Estimated by a model fitted to DFT

According to surrogate HSE06, a Cl atom at an interstitial site beside a Cu_Zn substitution in zinc-blende ZnS [F-43m] (remark: shallow levels aren't counted) has an energy of the -1/-2 transition below the conduction band bottom of 1.63 eV.

At the ML-predicted HSE06 level, B at a site normally held by C adjacent to one Ga atom in place of a host C atom in cubic diamond (C) (remark: shallow levels aren't counted) shows a depth of the -1/-2 level below the CBM of 1.35 eV.

According to ML-estimated HSE06, a single F interstitial as a nearest neighbour of the C_La substitutional defect in A-type La2O3 (remark: shallow levels aren't counted) has an energy of the -2/-4 transition below the conduction band bottom of 1.12 eV.

According to ML-predicted HSE06, titanium on the tungsten site beside lithium on the tungsten site in bulk 2H-WS2 (remark: shallow levels aren't counted) has a distance of the 0/-1 level below the conduction band of 1.45 eV.

According to estimated HSE06, C replacing a Zn atom paired with F on the O site in wurtzite ZnO [P63mc] (remark: shallow levels aren't counted) has a E_C − ε(+3/+1) of 0.83 eV.

At the ML-HSE06 level, a complex of Mg in place of one In atom and an O interstitial in cubic In2O3 (remark: shallow levels aren't counted) shows a +1/0 level below the conduction band minimum of 1.39 eV.

According to estimated HSE06, a single Br atom replacing Si paired with Cl occupying one C site at nearest-neighbour distance in 4H-SiC (remark: shallow levels aren't counted) has a distance of the +2/+1 level below the conduction band of 1.14 eV.

At the ML-estimated HSE06 level, the N_i-Ni_i pair in zinc-blende GaSb (remark: shallow levels aren't counted) shows a E_C − ε(+1/-1) of 0.63 eV.

According to estimated HSE06, the 1NN complex of interstitial K with a single Cl atom replacing As in ZB GaAs (remark: shallow levels aren't counted) has a CBM-referenced depth of ε(+3/+1) of 0.79 eV.

According to estimated HSE06, a nearest-neighbor pair of lutetium replacing an indium atom and barium in place of one indium atom in cubic InP [F-43m] (remark: shallow levels aren't counted) has a transition level below conduction band (+1/0) of 1.14 eV.

According to estimated HSE06, Ni at a site normally held by Hf immediately neighbouring a single Ca atom replacing Hf in monoclinic HfO2 (remark: shallow levels aren't counted) has a E_C − ε(-3/-4) of 3.41 eV.

According to ML-estimated HSE06, the In_Ge-Mn_Ge complex in alpha-quartz GeO2 (remark: shallow levels aren't counted) has a +2/+1 thermodynamic level below the CBM of 5.46 eV.

According to ML-HSE06, the Ta-on-Ga substitution immediately neighbouring an empty Ga lattice site in beta-Ga2O3 [C2/m] (remark: shallow levels aren't counted) has a 0/-1 level below the conduction band minimum of 2.67 eV.

At the ML-estimated HSE06 level, the nearest-neighbour configuration of Zr occupying one Ca site and substitutional Si on the Ca site in fluorite CaF2 (remark: shallow levels aren't counted) shows a +4/+2 transition level relative to the CBM (downward) of 3.8 eV.

At the estimated HSE06 level, Cu on Y's site next to interstitial Mn in C-type Y2O3 (remark: shallow levels aren't counted) shows a CBM-referenced depth of ε(+2/+1) of 3.97 eV.

At the estimated HSE06 level, a Sn vacancy beside a B_Sn substitution in rutile SnO2 (remark: shallow levels aren't counted) shows a E_C − ε(0/-1) of 1.38 eV.